## KCr3S5 (C2/m, no. 12), 300 K
ML-r²SCAN results
κ_lat (c axis): 4 W/mK

## LiIn2I3 (Immm, no. 71)
ML-r²SCAN results
r2SCAN Eg w/o SOC: 1.8 eV

## Ba2AgAu2 (I4/mmm, no. 139)
ML-r²SCAN results
imaginary part of the dielectric constant due to interband transitions at 0.5 eV: 28

## CaNi2Al (Pmmn)
ML-r²SCAN results
VLT (10 nm film): 32 %

## Y15GeRh2N4 (Pnma, no. 62)
ML-r2SCAN+rVV10 results
B: 79 GPa

## B5H7O2Sb (Iba2)
ML-r2SCAN+rVV10 results
energy difference between the first and second conduction bands: 0.1 eV

## Co2BiInO7 (C2/m, no. 12)
ML-r²SCAN results
vib. free energy (1000 K): -197 meV/atom

## Mg2VN3 (Cmc21, no. 36), native N interstitial (N_{i})
ML-HSE06 results
remark: further charges may be stable
Ec − ε(−1/0): 1.1 eV